Calculated results with some random noise added

| formula | symmetry | system | functional | result |
|---|---|---|---|---|
| beta-Ga2O3 | C2/m | In on Ga's site next to a vacancy of O | approximate HSE | (2+/0) CTL above the VBM 2.33 eV |
| HfO2 | P21/c | S migration by the vacancy mechanism, monoclinic, on O's site, paired with a vacancy of O, charge 0 | approximate r²SCAN | migration energy barrier Em parallel to the (1 0 0) plane 2.87 eV |